Predictions of a model fitted to DFT.

SnS₂(0001)/BaCu₂O₂(001) / ML-r2SCAN+rVV10 with HSE06 band edges / ΔE_v (SnS₂ relative to BaCu₂O₂) -1.19 eV
SiGe (75% Ge)/SiGe (59.375% Ge) interface, strained to Ge (110) / ML-HSE06 + spin-orbit coupling (remark: this method failed a lab check) / ΔE_c (Si₀.₄₀₆₂₅Ge₀.₅₉₃₇₅ relative to Si₀.₂₅Ge₀.₇₅) -0.08 eV
non-crystalline Si–Te–Se (12 at.% Si, 77 at.% Te and 11 at.% Se) / an ML model of a learned potential / density (d) 5.09 g/cm3
LaRhSi3 in Cmmm / ML-r²SCAN / intraband plasma frequency 3.92 eV